Estimated by a model fitted to DFT

Formula; Space group; System; Method; Remark; Transition level ε(1+/0) measured from the VBM [eV]
alpha-Al2O3; R-3c; Si on Al's site next to Si on O's site; surrogate HSE06; shallow levels aren't counted; 3.73